# Estimates from a network trained on simulations for real and hypothetical materials (not first-principles results)

With ML-r²SCAN+rVV10, we obtain for Ge$_{3}$S$_{5}$ (space group C2/m, no. 12) a hole effective mass m$_{h}$* of 1.54 mₑ.
With ML-r²SCAN+rVV10, we obtain for Ti$_{2}$NiHg$_{3}$H$_{6}$Se$_{4}$O$_{23}$ (space group P2$_{1}$/c, no. 14) a hole effective mass m$_{h}$* of 7.6 mₑ.
Calculations on Ba$_{2}$ZrS$_{4}$ (space group P2$_{1}$/c, no. 14) with ML-r²SCAN+rVV10 yield a hole effective mass m$_{h}$* of 2.64 mₑ.
Calculations on N18H16O6 (space group P-1) with ML-r²SCAN+rVV10 yield a hole effective mass m$_{h}$* of 11.7 mₑ.
With ML-r²SCAN+rVV10, we obtain for Lu$_{2}$SiSeS$_{4}$ (space group R$\bar{3}$c, no. 167) a hole effective mass m$_{h}$* of 1.28 mₑ.
Calculations on Sr$_{2}$Zn$_{7}$F$_{18}$ (space group P$\bar{1}$, no. 2) with ML-r2SCAN meta-GGA yield a hole effective mass m$_{h}$* of 9.5 mₑ.
With ML-r²SCAN+rVV10, we obtain for BeCd$_{2}$Se$_{3}$ (space group Cc, no. 9) a hole effective mass m$_{h}$* of 0.76 mₑ.
Calculations on Ra2MnNb2O8 (space group C2/c) with ML-r²SCAN+U yield a hole effective mass m$_{h}$* of 20.4 mₑ.